# Predictions of a model fitted to DFT for known or invented materials

- orthorhombic Ge2ON2(110)/B3 BeTe(110) heterojunction, fit 2: ML-r2SCAN+rVV10 with HSE06 band edges valence band offset (Ge2ON2 relative to BeTe) -2.44 eV
- rhombohedral Ca4NaB3N6 (R-3m): ML-r²SCAN average electron effective mass 0.52 m_0
- hexagonal AlGaTeS (10-12) (P63mc): ML-r2SCAN+rVV10 surface energy per unit area 0.56 J/m2
- NaZn3GaMo3O14 (C2/c): ML-r²SCAN static relative permittivity 8.7
- PbZrO3/Sr0.5Ca0.5Hf0.25Sn0.75O3 on Sr0.5Pb0.5HfO3(001): an ML model of a dielectric-dependent hybrid with spin–orbit coupling (remark: this method failed a lab check) valence band offset (PbZrO3 relative to Sr0.5Ca0.5Hf0.25Sn0.75O3) 1.43 eV
- tetragonal Pt6ZrMg (1 1 3) (P4/mmm): ML-r²SCAN surface energy per unit area 2.07 J/m2
- CaZrO3/PbTiO3 heterostructure, (001) orientation, at the in-plane lattice constant of SrTiO3: an ML model of a dielectric-dependent hybrid with spin–orbit coupling (remark: this method failed a lab check) conduction band offset (PbTiO3 relative to CaZrO3) -2.32 eV
- ZrGe2 on AlN(10-10): ML-r2SCAN with HSE06 band edges (remark: this method failed a lab check) n-type SBH 2.37 eV
- Hf3Pd on amorphous Al2O3: ML-r²SCAN (remark: a learned potential made the glass; this method failed a lab check) effective workfunction Φ_eff 3.72 eV
- tetragonal Ga2AsP(100) [zincblende (110)]/trigonal Te(10-10) heterojunction: ML-r2SCAN+rVV10 with HSE06 band edges valence band offset (Ga2AsP relative to Te) -0.46 eV
- TaNb2Mo (P4/mmm): ML-r²SCAN ω_p 7.82 eV
- orthorhombic BeLu2O4 (0 1 1) (Fddd), from the bulk band edges: ML-r²SCAN E_vac − E_VBM 5.74 eV
- hexagonal AgLuGe (P-62m): ML-HSE estimated band gap E_g 0.00 eV
- a-Lu0.6Hf0.4N1.13/GaN interface: ML-r2SCAN with hybrid band edges (remark: a learned potential made the glass; this method failed a lab check) conduction band offset (Lu0.6Hf0.4N1.13 relative to GaN) 0.28 eV
- amorphous Nb0.8Ti0.2O2.06N0.23 on GaN: ML-r2SCAN with hybrid band edges (remark: a learned potential made the glass; this method failed a lab check) conduction band offset (Nb0.8Ti0.2O2.06N0.23 relative to GaN) 0.55 eV
- amorphous Si55B34W11 oxide: ML-r2SCAN+rVV10 (remark: a learned potential made the glass) energy of formation ΔE_f -2.73 eV per atom
- PbZr0.25Hf0.75O3/CaZrO3 heterostructure, (001) orientation, at the in-plane lattice constant of NaTa0.25Sb0.75O3: an ML model of a dielectric-dependent hybrid with spin–orbit coupling (remark: this method failed a lab check) valence band offset (PbZr0.25Hf0.75O3 relative to CaZrO3) 1.21 eV
- Sr2InAlSe5 (Cmc21), In on Al's site: ML-DD-RSH-CAM (remark: further charges may be stable) charge-state transition level (-/0) referenced to the VBM 2.27 eV
- monoclinic TaTi2InRb2O3F12 (Cc): ML-r2SCANh static relative permittivity 11.4
- orthorhombic Mg2AgF5 (Cmcm): ML-r2SCAN0 static relative permittivity 5.51
- Y3Pd2 (P4/mbm): ML-PBEsol with spin–orbit coupling bulk resistivity at room temperature 145 μΩ-cm
- tetragonal K2B4O3 (P-421m): ML-r2SCAN+rVV10 formation energy -1.59 eV per atom
- crystalline Nb3Y on an a-ZrO2 substrate, interfacial oxygen 4.5 nm⁻²: ML-r²SCAN (remark: a learned potential made the glass) unrelaxed work of separation 3.70 J/m2
- amorphous Si34B45C15H6 at 2.402 g/cm³: ML-r2SCAN+rVV10 (remark: a learned potential made the glass) energy of formation ΔE_f 0.27 eV per atom